{"formula": "CsZr4N5", "sg": "R-3m", "xc": "ML-DFT-r2SCAN", "intrinsic resistivity at 300 K [micro-ohm cm]": 53}
{"formula": "Sr7Sn6Ge5Pt2", "sg": "No. 71", "xc": "ML-PBEsol with spin–orbit coupling", "intrinsic resistivity at 300 K [micro-ohm cm]": 83}
{"formula": "Y3Pd3Ga", "sg": "No. 12", "xc": "ML-PBEsol with spin–orbit coupling", "intrinsic resistivity at 300 K [micro-ohm cm]": 70}
{"formula": "Co3GaSn2", "sg": "No. 191", "xc": "ML-DFT-r2SCAN", "intrinsic resistivity at 300 K [micro-ohm cm]": 20.5}
{"formula": "Ca2PdAu", "sg": "No. 123", "xc": "ML-DFT-r2SCAN", "intrinsic resistivity at 300 K [micro-ohm cm]": 9.5}
{"formula": "TaIr", "sg": "No. 51", "xc": "ML-PBEsol with spin–orbit coupling", "intrinsic resistivity at 300 K [micro-ohm cm]": 26.0}
{"formula": "ZrZnGa", "sg": "No. 194", "xc": "ML-DFT-r2SCAN", "intrinsic resistivity at 300 K [micro-ohm cm]": 22.5}
{"formula": "La8Ag2C", "sg": "No. 12", "xc": "ML-DFT-r2SCAN", "intrinsic resistivity at 300 K [micro-ohm cm]": 180}